Estimated by a model fitted to DFT

formula	symmetry	case	functional	remark	acceptor ionization energy (0/−1) [eV]
ceria (CeO2)	Fm-3m	Ta on Ce's site next to interstitial Cr	estimated HSE06	shallow levels aren't counted	3.38